# Surrogate-model predictions for known or invented materials (not calculations)

- LuSc₂Se₃I₃ [No. 147]: ML-r2SCAN+rVV10 shifted to the HSE06 gap predicted absorption edge offset above Eg 0.553 eV
- Ca₃La₃Y₂Mg₂Ni₃₀ [No. 74]: ML-r2SCAN meta-GGA absorptive part of the interband relative permittivity at 3 eV 11.7
- Li₂YInSi₄O₁₂ [No. 148]: ML-r2SCAN shifted to the HSE06 gap Abbe value 69
- La₂PdSi₃ [No. 69]: ML-r2SCAN meta-GGA absorptive part of the interband relative permittivity at 3 eV 13.4